# Approximate values from a learned model for possibly hypothetical materials

At the ML-r2SCAN+rVV10 with HSE06 band edges level, monoclinic InNbO4(110) grown on cubic Lu2O3(100) shows a hole barrier from InNbO4 into Lu2O3 of -0.7 eV. At the ML-DFT (r2SCAN) level, BaZnMoF7 [P21/c, #14] shows a hole effective mass m_p* of 35 m_e. At the ML-DFT (r2SCAN) level, Ni2As2TeO9 [P-1, #2] shows an α_V/3 at room temperature of 8 ×10⁻⁶ K⁻¹. At the ML-HSE06 with spin-orbit coupling level, RbZnAuS2 [Cmme, #67] shows a predicted band-gap energy of 2.7 eV. At the ML-DFT (r2SCAN) level, the (111) surface of Mg2ReAl [Fm-3m, #225] shows a workfunction of 3.5 eV. At the ML-r2SCAN with HSE06's shift level, amorphous TiO2-TeO2 (32 mol% TeO2, balance TiO2) (remark: a learned potential made the glass; this method failed a lab check) shows a predicted optical band gap (Tauc) of 3.7 eV. At the ML-DFT (r2SCAN) level, YCu6Zn6 [Immm, #71] shows a predicted band-gap energy of 0.0 eV. According to ML-DFT (r2SCAN), paired F-on-Sb and Sb-on-F antisites in YF2Sb2 [I4/mmm, #139] (charge: 0) has a ΔE for site exchange of a nearby atom pair of 2.4 eV. At the ML-HSE06+SOC level, the junction between In0.8125Ga0.1875As and InAs0.9375P0.0625, coherently strained to (001)-oriented InP (remark: this method failed a lab check) shows an electron barrier from In0.8125Ga0.1875As into InAs0.9375P0.0625 of 0.0 eV. According to ML-DFT (r2SCAN), Ba2Mg6ZnGa [R-3m, #166] has a plasma frequency of 2.5 eV. According to ML-PBE0, Hf7Mo(P2O7)8 [P-1, #2] has a predicted band-gap energy of 3.2 eV. At the ML-DFT (r2SCAN) level, Mg3ScZn9SiPd4 [R3m, #160] shows a plasma frequency of 4.2 eV.